In3O5 [P-1] was studied in ML-HSE06 hybrid DFT, where its ε_∞ equals 4.17.

Within ML-r2SCAN and r2SCAN+rVV10, Zn5Se3S2F30 [C2/m] is found to have an ε_∞ of 2.39.

BaLa2Se4 [Pnma] was studied in ML-HSE06 hybrid DFT, where its ε_∞ equals 6.00.

Ca2Ti5Hg3O15 [Pmc2_1] was studied in ML-HSE06, on the structure from r2SCANh, where its high-frequency dielectric constant (HSE06) equals 5.56.